Learned estimates of DFT results for known or invented materials (not calculations).

crystal; symmetry; system; method; remark; result
RbBe4Ga5Se12(11-1); #1; -; ML-r²SCAN+rVV10; -; surface formation energy 0.58 J m⁻²
Ni39Fe25W12B24 amorphous alloy; -; -; ML-r²SCAN; a learned potential made the glass; formation energy per atom (E_form) 0.00 eV per atom
HfZnGeO5; C2/c; -; ML-r²SCAN; -; G 54 GPa
Ca2NbWN5; P1; at 300 K; ML-r²SCAN; -; lattice thermal conductivity κ_pure of isotopically pure material 4.6 W/m-K
Pm-3m HoTl(111) on P63/mmc Nb2AlC(0001); -; -; ML-r²SCAN+rVV10; this method failed a lab check; work of separation per unit area 2.98 J m⁻²
NiAg2Al3; #113; -; ML-r²SCAN; -; bare plasma frequency ωpl 5.74 eV
ordered InAs0.5P0.5; #160; Mg_In defect; ML-HSE; further charges may be stable; (0/-) thermodynamic transition level above the valence band edge 0.03 eV
Li3Cr2TiO6; #2; -; ML-r²SCAN+U; -; electron effective mass 3.0 mₑ